Please note that all values here are machine-learned estimates of the indicated method's results, not actual calculations or measurements. Some random noise has been added.

ML-HSE06 hybrid DFT predicts the binding energy of the complex (positive if bound) for neutral pair from neutral constituents for a defect pair of an interstitial Na atom and Ta incorporated on the In sublattice in zinc-blende indium monophosphide (F-43m, cubic) to be 0.5 eV.
Next is the interface between Na(110) and B-terminated MoB2(0001) containing 4.2e14 nitrogen atoms per square centimetre (remark: this method has passed no lab check, and failed one on pairs that react), where ML-r²SCAN+rVV10 puts the work of separation after relaxation at about 2.2 J/m².
Here the E_b (isolated defects minus complex) for neutral pair from neutral constituents for a pair made of a W interstitial defect and F replacing Si (Wᵢ–F_Si) in zinc-blende Si₀.₅Ge₀.₅ (an ordered alloy) is given by ML-HSE06 hybrid DFT as about 2.3 eV.
The interfacial segregation energy (energy at the preferred interface site, taking the semiconductor interior as zero) that ML-r2SCAN meta-GGA assigns to the ErSb/SiGe(110) heterointerface hosting beryllium at a site normally held by Si (remark: an idealized interface) is -0.7 eV.
Question: For a single manganese interstitial bound to a monovacancy with three Mg substituted in its first shell in Si-I (remark: all defects neutral), what is the interstitial trapping energy in ML-HSE06 hybrid DFT? Answer: about 2.24 eV.
At the ML-r2SCAN meta-GGA level, the relaxed film-substrate work of separation for the In(101)-on-tungsten carbide-type TaN(10-10) interface carrying hydrogen impurities at 1.1e15 cm⁻² (remark: not checked against measurements) is 0.1 J/m².
The entry for Ta(110) on baddeleyite-type HfO2(001) with chromium at a dose of 5.7e14 cm^-2 where the two meet (remark: not checked against measurements) records the ML-r2SCAN meta-GGA relaxed adhesion energy (work per area to split the interface, minimized over which surface keeps the impurity) as 1.3 J/m².
What does ML-HSE06 hybrid DFT give for the neutral-pair binding energy (positive when the pair is more stable than its separate neutral parts) of a single gold atom replacing Mo immediately neighbouring substitutional antimony on the S site in MoS2 monolayer? 1.8 eV.
The pair binding energy for neutral defects (energy cost of separating the pair) that ML-HSE06 hybrid DFT assigns to germanium-site copper paired with silicon-site boron (CuGe–BSi) in zinc-blende SiGe (No. 216, alloy with ordered site occupancy) is -0.1 eV.
The ML-HSE06 hybrid DFT result for the binding energy (positive if they attract) (between neutral defects) of a substitutional Re impurity at the Be site adjacent to a substitutional La impurity at the Be site (ReBe–LaBe) in wurtzite BeO (P6_3mc) is about 0.7 eV.
According to ML-r²SCAN+rVV10, the relaxed adhesion energy (work per area to split the interface, minimized over which surface keeps the impurity) for the Pt(111)/Pt-terminated PtCoO2(0001) junction incorporating a sheet density of 2.1e14 carbon atoms per cm² (remark: this method has passed no lab check, and failed one on pairs that react) equals 4.60 J/m².
What does ML-r2SCAN meta-GGA give for the segregation energy (energy change on moving the dopant from inside the semiconductor to its most stable interface site) of interstitial oxygen at the plane of contact between VRh3 and SiGe(001) (remark: an idealized interface)? -0.5 eV.
Question: For a Ru interstitial defect paired with a N interstitial defect (Ru(i)–N(i)) in diamond-cubic Ge, what is the binding energy (positive if they attract) (between neutral defects) in ML-HSE06 hybrid DFT? Answer: 1.7 eV.
For a system consisting of Ta_Ga-B_i in zinc-blende GaSb, the ML-HSE06 hybrid DFT E_bind for neutral defects (energy released on pairing) is about 1.9 eV.
